a-SiO2/a-HfO2 (oxide layer: 75% Sn + 25% Tc); ML-r²SCAN (remark: a learned potential made the glass; this method failed a lab check; the HfO2 is largely crystalline); gate threshold voltage shift -0.068 V
monoclinic ZnTa2O6 [C2/c, monoclinic]; ML-r²SCAN; electronic contribution to the dielectric constant 4.69
amorphous Hf15Se85; ML-r²SCAN (remark: a learned potential made the glass); static dielectric constant ε0 11.4
CoIn2 on ZnO(10-10); ML-r²SCAN; interfacial energy σ 0.79 J/m2
IrGa on Ge(110); ML-r²SCAN with HSE06 band edges (remark: this method failed a lab check); ΦBn 0.58 eV
monolayer SnO on Re(0001); ML-r²SCAN+rVV10 with HSE06 band edges (remark: this method failed a lab check); ΦBn 1.59 eV
Sr2SmTaO6 [P21/c]; ML-HSE; electronic contribution to the dielectric constant 3.88
(101)-oriented orthorhombic V2NbC3 surface [Immm, orthorhombic]; ML-r²SCAN; work function Φ 3.54 eV